Surrogate-model predictions for possibly hypothetical materials:

crystal & symmetry & system & theory & remark & (0/-) acceptor level above the valence band [eV] \\
\hline
Bi2BaB4O10 & P21/c, #14 & O-site N (N(O)) & ML-HSE06 & further charges may be stable & 1.74 \\